These calculated values have been blurred a little, so none is exact

approximate HSE06 run on 4H-SiC, As-Be pair (As_Si–Be_Si) finished: pairing energy (As_Si⁺¹ + Be_Si⁻² -> (As_Si–Be_Si)⁻¹, energy released on pairing) = 0.66 eV
approximate HSE06 run on rhombohedral LaAlO3, Si-vacancy pair (Si_Al–Va_Al) finished: pairing energy (Si_Al⁺¹ + Va_Al⁻³ -> (Si_Al–Va_Al)⁻², energy released on pairing) = 1.09 eV
approximate HSE06 run on Si, N-S pair (N_Si–S_Si) finished: pairing energy (Fermi energy at the conduction band edge, energy released on pairing) = 2.42 eV
approximate HSE06 run on monoclinic HfO2 (P21/c), S on O's site next to Sn on Hf's site (remark: a level of S_O–Sn_Hf may be missing) finished: pairing energy (S_O⁰ + Sn_Hf⁻² -> (S_O–Sn_Hf)⁻², energy released on pairing) = 0.9 eV
approximate HSE06 run on bixbyite In2O3 (Ia-3), Ge on In's site next to N on O's site finished: pairing energy (Ge_In⁺¹ + N_O⁻¹ -> (Ge_In–N_O)⁰, energy released on pairing) = 0.74 eV
approximate HSE06 run on α-quartz GeO2, P-Y pair (P_Ge–Y_Ge) (remark: Y_Ge can rearrange into a lower defect) finished: pairing energy (P_Ge⁺¹ + Y_Ge⁰ -> (P_Ge–Y_Ge)⁺¹, energy released on pairing) = 0.69 eV
approximate HSE06 run on α-Al2O3 (R-3c), C on O's site next to F on O's site (remark: C_O–F_O(+7) has rearranged away from the named sites; C_O–F_O(+7) may not be converged; C_O(+6) may not be converged) finished: pairing energy (C_O⁺⁶ + F_O⁺¹ -> (C_O–F_O)⁺⁷, energy released on pairing) = -2.21 eV
approximate HSE06 run on HfZrO4 (Pc), N-Si pair (N_O–Si_Hf), ordered alloy (remark: N_O–Si_Hf(+5) has rearranged away from the named sites; N_O–Si_Hf(+5) may not be converged; the host may rearrange around N_O(+5); N_O(+5) may not be converged) finished: pairing energy (N_O⁺⁵ + Si_Hf⁰ -> (N_O–Si_Hf)⁺⁵, energy released on pairing) = 2.49 eV
approximate HSE06 run on wurtzite GaN (P63mc), In on Ga's site next to Li on Ga's site finished: pairing energy (In_Ga⁰ + Li_Ga⁺¹ -> (In_Ga–Li_Ga)⁺¹, energy released on pairing) = 0.08 eV
approximate HSE06 run on beta-Ga2O3 (C2/m), Ca on Ga's site next to Fe on Ga's site finished: pairing energy (Ca_Ga⁰ + Fe_Ga⁰ -> (Ca_Ga–Fe_Ga)⁰, energy released on pairing) = 0.55 eV
approximate HSE06 run on ZnO, Ga-S pair (Ga_Zn–S_O) finished: pairing energy (Fermi energy at the conduction band edge, energy released on pairing) = -0.35 eV
approximate HSE06 run on wurtzite AlN (P63mc), Sc on Al's site next to interstitial N finished: pairing energy (Sc_Al⁰ + N_i⁺¹ -> (Sc_Al–N_i)⁺¹, energy released on pairing) = 0.05 eV
approximate HSE06 run on GaSb, Ga-Si pair (Ga_Sb–Si_Sb) (remark: Ga_Sb(0) may not be converged) finished: pairing energy (neutral pair from neutral constituents, energy released on pairing) = 0.17 eV
approximate HSE06 run on fluorite CaF2, calcium divacancy (Va_Ca–Va_Ca) (remark: v_Ca–v_Ca(-4) may not be converged) finished: pairing energy (Va_Ca⁻² + Va_Ca⁻² -> (Va_Ca–Va_Ca)⁻⁴, energy released on pairing) = -2.15 eV
approximate HSE06 run on 2H-WSe2 (P63/mmc), Cl-Re pair (Cl_Se–Re_W) (remark: the donor level of Re_W is probably too deep) finished: pairing energy (Cl_Se⁰ + Re_W⁰ -> (Cl_Se–Re_W)⁰, energy released on pairing) = 0.92 eV
approximate HSE06 run on monoclinic ZrO2, La-H pair (La_Zr–H_i) finished: pairing energy (La_Zr⁻¹ + H_i⁻¹ -> (La_Zr–H_i)⁻², energy released on pairing) = 0.1 eV
approximate HSE06 run on alpha-quartz SiO2 (P3221), Hf on Si's site next to interstitial H finished: pairing energy (Hf_Si⁰ + H_i⁻¹ -> (Hf_Si–H_i)⁻¹, energy released on pairing) = 0.5 eV
approximate HSE06 run on CuAu-type InGaAs2, Be-vacancy pair (Be_Ga–Va_Ga), ordered alloy (remark: Be_Ga–v_Ga(-1) can rearrange into a lower defect; Be_Ga–v_Ga can rearrange into a lower defect; v_Ga can rearrange into a lower defect) finished: pairing energy (Be_Ga⁻¹ + Va_Ga⁻¹ + h⁺ -> (Be_Ga–Va_Ga)⁻¹, energy released on pairing) = 0.32 eV
approximate HSE06 run on Ge, Bi-N pair (Bi_Ge–N_Ge) finished: pairing energy (Fermi energy at the valence band edge, energy released on pairing) = 0.84 eV
approximate HSE06 run on InGaZnO4 (P2/m), Zn on Ga's site next to a vacancy of In, an ordered alloy (remark: Zn_Ga–v_In(-4) can rearrange into a lower defect; Zn_Ga–v_In(-4) may not be converged; Zn_Ga–v_In can rearrange into a lower defect) finished: pairing energy (Zn_Ga⁻¹ + Va_In⁻³ -> (Zn_Ga–Va_In)⁻⁴, energy released on pairing) = -0.9 eV
approximate HSE06 run on zinc-blende SiGe, As-F pair (As_Si–F_i), ordered alloy (remark: As_Si–F_i(+2) can rearrange into a lower defect; F_i(+1) can rearrange into a lower defect; F_i can rearrange into a lower defect) finished: pairing energy (Fermi energy at the valence band edge, energy released on pairing) = -0.32 eV
approximate HSE06 run on c-BAs, C-vacancy pair (C_As–Va_B) finished: pairing energy (neutral pair from neutral constituents, energy released on pairing) = 1.08 eV
approximate HSE06 run on MgO, Ga-N pair (Ga_Mg–N_O) finished: pairing energy (Fermi energy at mid-gap, energy released on pairing) = 1.25 eV
approximate HSE06 run on ZnTe, tellurium–zinc divacancy (Va_Te–Va_Zn) (remark: v_Te can rearrange into a lower defect) finished: pairing energy (Va_Te⁺² + Va_Zn⁻² -> (Va_Te–Va_Zn)⁰, energy released on pairing) = 1.37 eV
approximate HSE06 run on BN (F-43m), C on B's site next to interstitial H finished: pairing energy (C_B⁺¹ + H_i⁰ -> (C_B–H_i)⁺¹, energy released on pairing) = 1.82 eV
approximate HSE06 run on anatase TiO2 (I41/amd), Mg on Ti's site next to Mg on Ti's site finished: pairing energy (Fermi energy at the conduction band edge, energy released on pairing) = -0.58 eV
approximate HSE06 run on tetragonal SrTiO3 (I4/mcm), Na on Sr's site next to Nb on Ti's site (remark: sensitive to the host's soft mode; the perfect host can distort, which the reference lacks) finished: pairing energy (neutral pair from neutral constituents, energy released on pairing) = 3.17 eV
approximate HSE06 run on hexagonal La2O3 (P-3m1), Al-Hf pair (Al_La–Hf_La) finished: pairing energy (Al_La⁰ + Hf_La⁺¹ -> (Al_La–Hf_La)⁺¹, energy released on pairing) = -0.12 eV
approximate HSE06 run on zinc-blende GaP (F-43m), Cd on Ga's site next to O on P's site finished: pairing energy (neutral pair from neutral constituents, energy released on pairing) = 3.09 eV
approximate HSE06 run on cubic diamond (C), N-Si pair (N_C–Si_C) finished: pairing energy (N_C⁺¹ + Si_C⁰ -> (N_C–Si_C)⁺¹, energy released on pairing) = 1.41 eV
approximate HSE06 run on zircon (ZrSiO4), Al-Al pair (Al_Si–Al_Si) finished: pairing energy (neutral pair from neutral constituents, energy released on pairing) = 0.53 eV
approximate HSE06 run on cubic Y2O3 (Ia-3), vacancy of O next to a vacancy of O finished: pairing energy (Va_O⁰ + Va_O⁰ -> (Va_O–Va_O)⁰, energy released on pairing) = 0.17 eV